1. Rh(001) on OsB2(210) (ruthenium diboride structure): ML-r2SCAN+rVV10 (remark: this method failed a lab check) separation work 4.38 J/m^2
2. Nb(110) coating on Mo2C(101) (ζ-Fe2N structure): ML-r2SCAN+rVV10 (remark: this method failed a lab check) separation work 4.69 J/m^2
3. Ru(0001) coating on Ni2Si(210) (Co2Si structure): ML-r2SCAN+rVV10 (remark: this method failed a lab check) separation work 4.59 J/m^2
4. NiAl(110) coating on ZrN(001) (rock salt structure): ML-r2SCAN+rVV10 (remark: this method failed a lab check) separation work 2.36 J/m^2
5. Zr(0001) coating on MgWO4(010) (wolframite structure): ML-r2SCAN+rVV10 (remark: this method failed a lab check) separation work 2.07 J/m^2
6. Pd(111) on NbSi2(11−21) (C40 structure): ML-r2SCAN+rVV10 (remark: this method failed a lab check) separation work 4.44 J/m^2
7. K(110) on InTaO4(010) (wolframite structure): ML-r2SCAN+rVV10 (remark: this method failed a lab check) separation work 1.04 J/m^2
8. CuAu(101) coating on Y-terminated YB2(11−21) (aluminium diboride structure): ML-r2SCAN+rVV10 (remark: this method failed a lab check) separation work 2.51 J/m^2